crystal; symmetry; system; theory; remark; result
Pd; Fm-3m; dilute Sr solute; ML-r2SCAN meta-GGA; -; heat of solution from its element -0.58 eV
CsI; Fm-3m; (100) surface, from the bulk band edges; ML-HSE06 hybrid DFT; -; ionization potential 6.06 eV
MnBF3; P-1; -; ML-r²SCAN+U+rVV10; -; hole mass 4.1 m_e
SnO2; Pbcn; magnesium substituting for tin, Δμ at the growth limit of lowest defect ΔHf; ML-r²SCAN with HSE06 band edges; further charges may be stable; formation energy with Fermi level in mid gap 3.53 eV